Estimated by a model fitted to DFT

Compound	Method	Remark	Result
orthorhombic TiGe$_{2}$(010)/c-BN(100)	ML-r²SCAN+rVV10	this method failed a lab check: work of separation	work of separation per unit area 2.4 J m⁻²
CsCl-type LiTl(110)/pyrite-type PdAs$_{2}$(110)	ML-r²SCAN+rVV10	-	work of separation per unit area 1.4 J m⁻²
hexagonal NbN(10$\bar{1}$0)/A15 Nb$_{3}$Au(110)	ML-r²SCAN+rVV10	-	work of separation per unit area 4.3 J m⁻²
MAX-phase Zr$_{2}$InN(10$\bar{1}$0)/cubic Rb$_{2}$O(110)	ML-r²SCAN+rVV10	this method failed a lab check: work of separation	work of separation per unit area 0.5 J m⁻²
tetragonal FeNi(101)/cubic BaF$_{2}$(110)	ML-r²SCAN+rVV10	this method failed a lab check: work of separation	work of separation per unit area 0.7 J m⁻²
Pu2C3-type Y$_{2}$C$_{3}$(110)/hexagonal LiPd(0001)	ML-r²SCAN+rVV10	-	work of separation per unit area 2.7 J m⁻²
hcp Os(0001)/hexagonal WC(10$\bar{1}$1)	ML-r²SCAN+rVV10	-	work of separation per unit area 5.1 J m⁻²
tetragonal Ta$_{2}$Se(001)/orthorhombic CrSBr(001)	ML-r²SCAN+rVV10	this method failed a lab check: work of separation	work of separation per unit area 0.3 J m⁻²
rhombohedral Bi$_{2}$Se$_{3}$(0001)/cubic BeS(111)A	ML-r²SCAN+rVV10	-	work of separation per unit area 0.3 J m⁻²
valentinite-type Sb$_{2}$O$_{3}$(100) covered by Ag(111)	ML-r²SCAN+rVV10	this method failed a lab check: a work of adhesion's change between two substrates	interface separation energy 0.3 J m⁻²
Pnnm Pd2B(010) on R-3m RbDyS2(10-11)	ML-r²SCAN+rVV10	this method failed a lab check: work of separation	work of separation per unit area 1 J m⁻²
Fm-3m BaF2(111) on C2/c ZrMo2O8(20-1)	ML-r²SCAN+rVV10	-	work of separation per unit area 1.1 J m⁻²